Rough figures, taken from calculations and perturbed at random

crystal, symmetry, case, theory, remark, energy barrier for diffusion (excluding formation) (in all three dimensions) [eV]
SiC, F-43m, "vacancy-mediated Ga diffusion, 3C, on Si's site, paired with a vacancy of Si, charge -2, unpaired electrons: 3", approximate r2SCAN, "The lowest form has the vacancy as far from the guest as the definition allows, so they may repel, and be kept together only by the definition; If the spin changes on the way, to 1 unpaired electrons, the barrier in r2SCAN could be as low as 3.69 eV; If the spin changes on the way, to 1 unpaired electrons, the barrier in HSE06 could be as low as 3.60 eV", 3.71